# Learned estimates of DFT results for known or invented materials

* TaAl₂VAu₂Cl₁₆ (No. 160): ML-r2SCAN+U+rVV10 valence-band hole effective mass 8.1 mₑ
* Tl (0001) deposited on MoSi-terminated Mo₅Si₃ (110): ML-r2SCAN+rVV10 (remark: this method failed a lab check) interfacial cleavage energy 1.76 J m-2
* ScB₂ (10-11) (P6/mmm) contact on PtO₂ (010) (Pnnm): ML-r2SCAN+rVV10 with HSE06 band edges (remark: this method failed a lab check) n-type Schottky barrier 0.93 eV
* BeSiN2 (I-42d), interstitial H: an ML model of the study of a defect (r2SCAN, against HSE06's band edges) (remark: further charges may be stable) defect formation energy E_f (E_F at midgap, most favorable chemical potentials) 2.10 eV
* Ti₁₂H₃₆I₄O₆Te₆Re (No. 148): ML-HSE06 hybrid DFT predicted VBM–CBM gap 1.09 eV
* TiTe₂ (0001) (P-3m1) contact on CaF₂ (111) (Fm-3m), fit 2: ML-r2SCAN+rVV10 with HSE06 band edges (remark: this method failed a lab check) n-type Schottky barrier 4.84 eV
* AlGaN₂ (100) (Pmc2₁) [wurtzite (11-20)]/Bi₂Te₂S (0001) (R-3m) interface: ML-r2SCAN+rVV10 (remark: this method failed a lab check) work of separation (WoS) 0.40 J m-2
* KHgAuS2 (P2/c): ML-HSE06 hybrid DFT predicted VBM–CBM gap 2.52 eV
* CsV(SeO₄)₂ (No. 12): ML-HSE06 hybrid DFT optical dielectric constant 2.84
* Mg₂Ta₈RuRh₄Au (No. 166): ML-r2SCAN meta-GGA shear modulus G 73 GPa
* K₄SnSiS₆ (No. 1): ML-r2SCAN and r2SCAN+rVV10 static ε_r 7.5
* two-layer SnTe₂ slab: ML-r2SCAN+rVV10 (remark: this method failed a lab check) reversible work of separation per unit interface area 0.323 J m-2
* WMnNi₆ (No. 123), interstitial Mn (Mnᵢ) diffusion, path: the easiest: ML-r2SCAN on a learned potential's paths barrier height for migration 1.04 eV
* Na3LaTaV3O13 (P21/m): ML-r2SCAN meta-GGA valence-band hole effective mass 8.6 mₑ
* Sr₂BaTeO₆(01-12) surface (No. 166): ML-r2SCAN meta-GGA ionization potential (IP) 4.35 eV
* CaRh₃Zn (No. 221): ML-r2SCAN meta-GGA bulk modulus B 143 GPa